Estimates, from a fitted model

Columns: ML-estimated mean atomic volume [Å³/atom]; ML-estimated polycrystalline shear modulus [GPa]; ML-estimated formation enthalpy [eV/atom]
CuTiO<sub>3</sub> (copper titanate) = 10.98, 51, -2.30
CuGaF<sub>5</sub> = 11.74, 34, -2.48
CaSb<sub>1.9</sub>P<sub>0.1</sub>H<sub>2</sub>F<sub>14</sub> [P2<sub>1</sub>/c, No. 14] = 14.11, 10, -2.54
PH7C6S2O9 = 10.93, 7.7, -0.79
Rb<sub>2</sub>TePt<sub>3</sub> = 26.2, 21, -0.44
TlLaSe6P2 = 26.7, 14, -0.81
Sn<sub>8</sub>Sb<sub>6</sub>OF<sub>32</sub> [R-3, No. 148] = 17.11, 11, -2.27
TlH<sub>2</sub>C<sub>6</sub>O<sub>4</sub>I<sub>4</sub>N<sub>2</sub> = 20.6, 5.6, -0.39
FeTeS<sub>2</sub>Cl<sub>5</sub>O<sub>2</sub> = 24.7, 6.7, -0.81
Tm(MnGe)<sub>2</sub> = 17.07, 53, -0.52
EuPO<sub>3</sub> = 14.89, 37, -3.00
Pr<sub>2</sub>GeCN<sub>2</sub>O<sub>4</sub> = 13.99, 43, -2.25
Ba<sub>3</sub>Mg<sub>4</sub>In<sub>4</sub>Ag<sub>2</sub>O<sub>14</sub> = 13.98, 52, -2.29
MgH<sub>10</sub>CS<sub>8</sub> = 15.70, 5.5, -0.35
TiMnHg<sub>1.9</sub>H<sub>0.1</sub> = 17.51, 38, -0.12
CaNiO2 = 11.53, 76, -2.24
Y<sub>6</sub>WS<sub>12</sub> = 21.7, 35, -1.98
Cd<sub>4</sub>B<sub>10</sub>GaH<sub>7</sub>O<sub>24</sub> = 9.63, 33, -2.07
Sr<sub>23</sub>Dy<sub>6</sub> [Fm-3m, No. 225] = 50.0, 7.0, 0.02
ZnInH<sub>2</sub>N<sub>5</sub> [P2<sub>1</sub>/c, No. 14] = 12.21, 17, 0.13
CeBLi<sub>3</sub> [Pm-3m, No. 221] = 20.9, 14, -0.18
VPd = 14.08, 90, -0.20
HfNbRh = 17.48, 64, -0.58
Co5In3 = 14.62, 48, 0.03
Br<sub>2</sub>C<sub>10</sub>H<sub>7</sub>IO<sub>3</sub>S = 14.08, 5.5, -0.17
TbBr<sub>2</sub> = 30.6, 11, -1.96
AgHg<sub>3</sub>NbO<sub>6</sub> [R-3c, No. 167] = 14.86, 22, -1.18
AuClF<sub>6</sub> [P2<sub>1</sub>, No. 4] = 15.84, 7.0, -0.88
SiB<sub>5</sub>H<sub>9</sub> [Pnma, No. 62] = 10.27, 6.3, -0.07
Ba7Na2Ga6F34 = 14.27, 26, -3.55
BiSCl<sub>0.9</sub>I<sub>0.1</sub> = 25.9, 15, -0.67
Zn<sub>3</sub>P<sub>2</sub>H<sub>4</sub>O<sub>10</sub> = 10.25, 29, -1.89